Surrogate-model predictions

| formula | method | interfacial work of separation [J/m^2] |
|---|---|---|
| I4_1/a SrZnF4(001) on Fd-3m La2Sn2O7(100) | ML-estimated r2SCAN+rVV10 | 0.92 |
| P-3m1 TiSe2(0001) on Fd-3m ScNi2(111) | ML-estimated r2SCAN+rVV10 | 2.17 |